A fitted model's guesses for possibly hypothetical materials (not simulated directly):

According to ML-r2SCAN, trigonal BaPdTeO6 [P312] (T = 300 K) has a lattice thermal diffusivity of 4.1 mm²/s.
According to ML-r2SCAN, monoclinic strontium gadolinium copper oxide (SrGd6CuO10) [P21] (T = 300 K) has a lattice thermal diffusivity of 1.14 mm²/s.